To the reader: each result here is what a machine-learned model estimates the named functional would give, not a calculation or measurement. Some random noise has been added.

In surrogate HSE06, the binding energy (cost of moving the two defects far apart, all species neutral) associated with one Hf atom in an interstitial position immediately neighbouring Te on the O sublattice in rutile TiO2 is -1.1 eV.
The segregation energy for interstitial Ti at the interface of SiGe(001) with an overlayer of amorphous Y2O3 (remark: an idealized interface; a learned potential made the glass), according to surrogate r2SCAN, is -2.7 eV.
For Br substituting for S with Cl on the S sublattice as its nearest neighbour in bulk 2H-MoS2, the surrogate HSE06 neutral complex binding energy is 0.2 eV.
We consider a complex of a single Re atom replacing Si and one Ru atom in place of a host Si atom at nearest-neighbour separation in SiGe, ordered as zinc blende (the real alloy is random), for which the surrogate HSE06 binding energy (energy released when two neutral defects form a neutral pair) is 0.26 eV.
The surrogate HSE06 value of the binding energy (energy released when two neutral defects form a neutral pair) for the 1NN complex of one In atom in place of a host Si atom with the Cu interstitial in Si (Fd-3m) is about 1.2 eV.
The table lists the surrogate r2SCAN segregation energy (best interface site versus semiconductor bulk, negative values favour pile-up) for an interstitial S atom where amorphous Ga0.7La0.3O1.5 meets Si(001) (remark: an idealized interface; a learned potential made the glass) as -2.1 eV.
The predicted dopant segregation energy (best interface site relative to the semiconductor interior, negative if the interface is preferred) for an extra Ag atom between lattice sites at the interface between amorphous Y0.6B0.4O1.5 and Si(001) (remark: an idealized interface; a learned potential made the glass), using surrogate r2SCAN, is -1.4 eV.
According to surrogate HSE06, the pair binding energy for substitutional Cu on the Hf site directly beside the Ca_Hf substitutional defect in HfO2 (P21/c) (remark: all defects neutral) equals about -0.4 eV.
Question: For the interface between Sb(0001) and LaPO4(010) (monazite structure) containing 5.4e14 atoms/cm² of F (remark: this method failed a lab check: a work of adhesion's change between two substrates), what is the relaxed adhesion energy (work per area to split the interface, minimized over which surface keeps the impurity) in surrogate r2SCAN+rVV10? Answer: 0.5 J/m².
Note that the surrogate HSE06 pair binding energy for a single F atom replacing S directly beside the Hf interstitial in ZnS (F-43m) (remark: all defects neutral) is 2.03 eV.
As for the Sn(100)/TiSi(001) (FeB structure) boundary decorated with B at a coverage of 1.25 ML (remark: not checked against measurements), the relaxed work of separation with surrogate r2SCAN comes out at about 0.9 J/m².
At the surrogate r2SCAN+rVV10 level, the work of adhesion (energy per area to part the interface into relaxed surfaces, leaving the impurity where the energy is lower) for delafossite-type PtCoO2(01-12) covered first with O at 12.6 atoms per nm² and then with Pd(111) (remark: this method has passed no lab check, and failed one on pairs that react) is 1.62 J/m2.
The surrogate HSE06 value of the binding energy (neutral pair relative to its separate neutral parts, positive if bound) for the nearest-neighbour pair of Re on the Ca sublattice and substitutional C on the F site in CaF2 is about 7.9 eV.
When a single Ru interstitial at the junction of LaC2 and Si(001) (remark: an idealized interface) is treated with surrogate r2SCAN, the best-site segregation energy (interface minus semiconductor interior) is about -1.6 eV.
Checked the surrogate HSE06 neutral-pair binding energy for one F atom in an interstitial position and a single Al atom replacing Si on neighbouring sites in SiGe (F-43m) and got 1.1 eV.
What does surrogate r2SCAN give for the segregation energy per atom (most stable interface position minus a position inside the semiconductor) of a single Pt interstitial at the buried interface of PdSn3 (relaxed from COD 1536193)-covered Si(001) (remark: an idealized interface)? -3.20 eV.
